Values estimated by a neural network for known or invented materials (not first-principles results)

amorphous Al54N28Na12Ge6 oxide | ML-r²SCAN (remark: a learned potential made the glass) | static dielectric constant 7.7
Ge$_{36}$In$_{19}$As$_{45}$ glass | ML-r²SCAN (remark: a learned potential made the glass) | static dielectric constant 23.1
amorphous Ge73Nb18Hf9 oxide | ML-r²SCAN (remark: a learned potential made the glass) | static dielectric constant 8.1
amorphous Y53Ti47 oxide | ML-r²SCAN (remark: a learned potential made the glass) | static dielectric constant 22.7
amorphous In65Mg18Ga12W5 oxide | ML-r²SCAN (remark: a learned potential made the glass) | static dielectric constant 15.4
amorphous W68Bi19Ti13 oxide | ML-r²SCAN (remark: a learned potential made the glass) | static dielectric constant 14.4
amorphous N89Cu6Ta5 oxide | ML-r²SCAN (remark: a learned potential made the glass) | static dielectric constant 8.0
Hf$_{0.67}$Al$_{0.33}$O$_{0.917}$N$_{0.612}$ glass | ML-r²SCAN (remark: a learned potential made the glass) | static dielectric constant 19.2